Zn(0001)/MgO(001) stack / ML-r²SCAN+rVV10 with HSE06 band edges / Ec − EF at the interface: 3.57 eV
CrB₂/AlGaN₂(0001) Schottky contact / ML-r²SCAN with HSE06 band edges (remark: this method failed a lab check) / Ec − EF at the interface: 2.07 eV
monoclinic Cl₆F₆H₂TaV (P2/c) / ML-r²SCAN+rVV10 / effective hole mass: 5.0 m0
C7H14Ag2N4S2 (P-1), (001) surface, from the bulk band edges / ML-hybrid DFT (HSE06) / ionization potential (IP): 6.21 eV
Ti4AlGaSe8 (C2) / ML-r²SCAN+rVV10 / modulus of rigidity (G): 30.7 GPa
cubic NaAuHgBi intermetallic (F4̄3m) / ML-r²SCAN+rVV10 / modulus of rigidity (G): 8.5 GPa
cubic Mo (molybdenum) (Im3̄m), dilute Zn dopant / ML-DFT (r2SCAN) / heat of solution ΔH_sol from the pure element: 0.47 eV
Ga2V2C3 (C2/m), (31-1) surface / an ML model of the study of adsorption in HSE06 (starting from r²SCAN's structures) / adsorption energy E_ads of H at the HSE06 level: -0.62 eV
La3FeB9PO22 (P63/mmc) / ML-r²SCAN+rVV10 / modulus of rigidity (G): 53 GPa
GdMn2Ge2 (I4/mmm), Ge and Mn on each other's sites, charge: 0 / ML-DFT (r2SCAN) / formation energy of a close antisite pair: 2.45 eV
monoclinic Mn₅Rh₃Sn₃Th₃Zr₂ (C2/m) / ML-DFT (r2SCAN) / bulk resistivity at room temperature: 149 μΩ-cm
Ba2GeBiAs (P21/m) / ML-r²SCAN+rVV10 / E_form: -0.90 eV/atom
TiCoRhGe (I-4m2), (100) surface / ML-DFT (r2SCAN) / DFT-r2SCAN H₂O adsorption energy: -0.85 eV
LiPuSe2 (P21/c) / ML-DFT (r2SCAN) / effective hole mass: 1.82 m0
glassy Ga–Sb–Se (10 at.% Ga, 12 at.% Sb and 78 at.% Se) / ML-hybrid DFT (HSE06) (remark: a learned potential made the glass) / estimated Eg (without band tails): 1.62 eV
cubic Nb₃TaTi₃V₃W₂ (F4̄3m), (210) face / ML-DFT (r2SCAN) / surface formation energy: 2.52 J/m^2